IrCd3O6 (R-3c) by ML-r²SCAN+U and HSE06 -> optical dielectric constant 6.60
Fm-3m Co2FeGa(111) on F-43m GaP(110) by ML-r²SCAN+rVV10 with HSE06 band edges (remark: this method failed a lab check) -> n-type Schottky barrier 1.26 eV
BeCd2HgTe4 (Pmn21), (010) facet by an ML model of the study of adsorption in HSE06+D4 (starting from r²SCAN's structures) -> H2O adsorption energy (HSE06+D4) -0.70 eV
calcium zirconate/sodium antimonate interface on CaZrO3(001) by an ML model of a dielectric-dependent hybrid with spin–orbit coupling (remark: this method failed a lab check) -> valence band offset of CaZrO3 with respect to NaSbO3 0.20 eV
Ca2Ge (Fm-3m) by ML-HSE -> estimated E_g 1.00 eV
Yb3Ge5/O-terminated diamond(110) interface by ML-r²SCAN -> interfacial energy -1.71 J/m^2
sodium antimonate/sodium tantalate interface on LaScO3(001) by an ML model of a dielectric-dependent hybrid with spin–orbit coupling (remark: this method failed a lab check) -> conduction band offset of NaTaO3 with respect to NaSbO3 1.63 eV
BiGa2Ba6 (Immm) by ML-r²SCAN -> estimated E_g 0.00 eV
Li2Ga3Rh3O12 (Imm2) by ML-r²SCAN (remark: without LO-TO splitting) -> highest optical phonon frequency at Γ 740 cm-1
V2KO5 (P4/n), potassium–vanadium anti-site defect pair, charge: 0 by ML-r²SCAN -> swap energy ΔE_swap for two nearby atoms 3.75 eV
lanthanum oxyorthosilicate (C2/c), N_O defect by ML-r²SCAN with HSE06 band edges (remark: further charges may be stable) -> ε(0/1-) − E_v 2.27 eV
Pt3Si on diamond(111) by ML-r²SCAN -> interfacial energy 3.28 J/m^2
LaZn/diamond(001) interface by ML-r²SCAN with HSE06 band edges (remark: this method failed a lab check) -> n-type Schottky barrier 4.48 eV
a-Ga26In14Se60 (at.%) by ML-r²SCAN with HSE06's shift (remark: a learned potential made the glass; this method failed a lab check) -> estimated Tauc band gap 1.60 eV
ruthenium(0001) coating on YLF(112) (scheelite type) by ML-r²SCAN+rVV10 with HSE06 band edges -> n-type Schottky barrier 4.23 eV
SrO (P63/mmc), Y on Sr's site by ML-HSE (remark: further charges may be stable) -> ε(1+/0) − E_v 4.61 eV
Ra5Hg3Sb (I4/mmm), (103) surface by ML-r²SCAN -> vacuum work function 2.37 eV
amorphous P71Hf29 oxynitride with 39% N by ML-r²SCAN with HSE06's shift (remark: a learned potential made the glass; this method failed a lab check) -> estimated Tauc band gap 4.46 eV
amorphous SiO2/HfO2 interface modified by an oxide layer of 50 at.% Tc and 50 at.% Zr on a cation basis by ML-r²SCAN (remark: a learned potential made the glass; this method failed a lab check; the HfO2 is largely crystalline) -> threshold-voltage change (ΔV_TH) -0.204 V
lead iodide monolayer in contact with niobium(110) by ML-r²SCAN+rVV10 -> W_ad (unrelaxed) 2.29 J/m^2
Pd12Pr2Si7 (P-6), (10-10) facet by ML-RPBE -> ΔE_O (RPBE) -1.22 eV
hexagonal titanium diboride (10-11)/4H silicon carbide (11-20), fit 2 by ML-r²SCAN+rVV10 (remark: this method failed a lab check) -> separation work 3.19 J/m^2
Ti3O (P63/mcm) by ML-r²SCAN -> shear modulus 93 GPa
Rh3ZnAl2Y6 (P3m1), (11-20) facet by ML-r²SCAN -> surface energy γ 1.22 J/m^2
Ga5As3S3 (Pna21), (010) facet, from the bulk band edges by ML-HSE -> ionisation energy 5.99 eV
amorphous SiO2/HfO2 interface modified by an oxide layer of 75 at.% Sr and 25 at.% Nb on a cation basis by ML-r²SCAN (remark: a learned potential made the glass; this method failed a lab check; the HfO2 is largely crystalline) -> threshold-voltage change (ΔV_TH) -0.963 V
a-Ta0.69Mg0.18B0.13O0.92N0.79 by ML-r²SCAN with HSE06's shift (remark: a learned potential made the glass; this method failed a lab check) -> estimated Tauc band gap 3.33 eV
a-La34C30O6H30 (at.%, mass density 2.362 g cm⁻³) by ML-r²SCAN (remark: a learned potential made the glass) -> static dielectric constant 18.2
Ir3HfS6 (P6322) by ML-r²SCAN -> estimated E_g 0.00 eV
Ca2Zn12Ag8Hg7 (P21/c) by ML-r²SCAN -> estimated E_g 0.00 eV
a-Sc2O3–SnO2–P2O5 (48.9 mol% Sc2O3, 47.3 mol% SnO2, 3.8 mol% P2O5) by ML-r²SCAN+rVV10 (remark: a learned potential made the glass) -> modulus of elasticity 129 GPa
rhombohedral RbYS2(10-14)/hexagonal lanthanum fluoride selenide (10-12), fit 2 by ML-r²SCAN+rVV10 (remark: this method failed a lab check) -> separation work 0.85 J/m^2